Estimated by a model fitted to DFT

ML-predicted r2SCAN+rVV10 run on film of Nb3Te(110) [Pm-3n] on LaAlO3(11-20) [R-3c] (remark: this method failed a lab check: work of separation) finished: work of separation (WoS) = 2.3 J m⁻²
ML-predicted r2SCAN+rVV10 run on film of Ta2Si(112) [I4/mcm] on La(100) [Fm-3m] finished: work of separation (WoS) = 2.9 J m⁻²
ML-predicted r2SCAN+rVV10 run on P63/mmc Ti3AlC2(0001) on Pm-3m HoHg(111) finished: work of separation (WoS) = 3.1 J m⁻²
ML-predicted r2SCAN+rVV10 run on I-42d CuInTe2(110) on R-3m RbTbSe2(10-14) finished: work of separation (WoS) = 0.4 J m⁻²
ML-predicted r2SCAN+rVV10 run on film of GeTe(100) [Fm-3m] on Bi2O3(010) [P21/c] finished: work of separation (WoS) = 0.3 J m⁻²
ML-predicted r2SCAN+rVV10 run on film of MgTiO3(0001) [R-3] on SiO2(101) [I-42d] finished: work of separation (WoS) = 1.2 J m⁻²
ML-predicted r2SCAN+rVV10 run on R-3m Sb(0001) on Fm-3m Ir(110) finished: work of separation (WoS) = 2.5 J m⁻²
ML-predicted r2SCAN+rVV10 run on film of Dy(0001) [P63/mmc] on RbYS2(0001) [R-3m] (remark: this method failed a lab check: work of separation) finished: work of separation (WoS) = 0.6 J m⁻²
ML-predicted r2SCAN+rVV10 run on film of Cs2PtC2(10-10) [P-3m1] on MoS2(0001) [R3m] finished: work of separation (WoS) = 0.3 J m⁻²
ML-predicted r2SCAN+rVV10 run on Rh(001)/HfN(110) interface (remark: this method has passed no lab check, and failed one on pairs that react) finished: interfacial cleavage energy = 5 J m⁻²
ML-predicted r2SCAN+rVV10 run on film of Ba4As2O(110) [I4/mmm] on SnO2(110) [P42/mnm] finished: work of separation (WoS) = 1.1 J m⁻²
ML-predicted r2SCAN+rVV10 run on Pmc21 ScAlN2(010) [wurtzite (10-10)] on P4mm BaTiO3(110) finished: work of separation (WoS) = 1.7 J m⁻²
ML-predicted r2SCAN+rVV10 run on film of Ge(110) [Fd-3m] on InP(100) [F-43m] finished: work of separation (WoS) = 1.9 J m⁻²
ML-predicted r2SCAN+rVV10 run on film of W2C(111) [Pbcn] on Nb5Se4(110) [I4/m] finished: work of separation (WoS) = 2.6 J m⁻²
ML-predicted r2SCAN+rVV10 run on film of Nb2C(011) [Pnma] on NdCd(110) [Pm-3m] finished: work of separation (WoS) = 2.5 J m⁻²
ML-predicted r2SCAN+rVV10 run on film of LaMg(110) [Pm-3m] on La2BiO2(101) [I4/mmm] finished: work of separation (WoS) = 1.8 J m⁻²
ML-predicted r2SCAN+rVV10 run on Al(001) on BaWO4(001) (scheelite structure) (remark: this method failed a lab check: a work of adhesion's change between two substrates) finished: interfacial cleavage energy = 0.6 J m⁻²
ML-predicted r2SCAN+rVV10 run on film of LaTe(100) [Fm-3m] on GeSe(100) [Pnma] (remark: this method failed a lab check: work of separation) finished: work of separation (WoS) = 1 J m⁻²
ML-predicted r2SCAN+rVV10 run on film of ZnSiAs2(110) [I-42d] on YCrO3(001) [Pnma] finished: work of separation (WoS) = 1.6 J m⁻²
ML-predicted r2SCAN+rVV10 run on film of Ti3InN(100) [Pm-3m] on CdTe(100) [F-43m] (remark: this method failed a lab check: work of separation) finished: work of separation (WoS) = 1.8 J m⁻²
ML-predicted r2SCAN+rVV10 run on I4/mcm W5Si3(100) on Cmce KO(110) (remark: this method failed a lab check: work of separation) finished: work of separation (WoS) = 2.6 J m⁻²
ML-predicted r2SCAN+rVV10 run on film of SrZn2P2(10-11) [P-3m1] on Sr2Ge(001) [Pnma] finished: work of separation (WoS) = 0.8 J m⁻²
ML-predicted r2SCAN+rVV10 run on film of TbMg(110) [Pm-3m] on CuInO2(01-12) [R-3m] (remark: this method failed a lab check: work of separation) finished: work of separation (WoS) = 3 J m⁻²
ML-predicted r2SCAN+rVV10 run on film of Fe3C(010) [Pnma] on Sb2Te(0001) [P-3m1] finished: work of separation (WoS) = 2.2 J m⁻²
ML-predicted r2SCAN+rVV10 run on film of MgSe(100) [Fm-3m] on RbF(100) [Fm-3m] finished: work of separation (WoS) = 0.5 J m⁻²
ML-predicted r2SCAN+rVV10 run on Pm-3m MgAg(111) on P63/mmc PtSn(10-10) finished: work of separation (WoS) = 2.1 J m⁻²
ML-predicted r2SCAN+rVV10 run on film of LaSn3(100) [Pm-3m] on YB2(10-10) [P6/mmm] finished: work of separation (WoS) = 3.1 J m⁻²
ML-predicted r2SCAN+rVV10 run on film of TaIr3(110) [Pm-3m] on Pt(111) [Fm-3m] finished: work of separation (WoS) = 5.1 J m⁻²
ML-predicted r2SCAN+rVV10 run on film of Ir2P(110) [Fm-3m] on CoGe2(111) [Cmce] finished: work of separation (WoS) = 2.9 J m⁻²
ML-predicted r2SCAN+rVV10 run on film of Ag(100) [Fm-3m] on FePd(101) [P4/mmm] finished: work of separation (WoS) = 2.6 J m⁻²
ML-predicted r2SCAN+rVV10 run on film of ZrSi2(001) [Cmcm] on CdO(100) [Fm-3m] (remark: this method failed a lab check: work of separation) finished: work of separation (WoS) = 1.8 J m⁻²
ML-predicted r2SCAN+rVV10 run on film of TiPtSn(100) [F-43m] on KPrS2(10-14) [R-3m] finished: work of separation (WoS) = 1.1 J m⁻²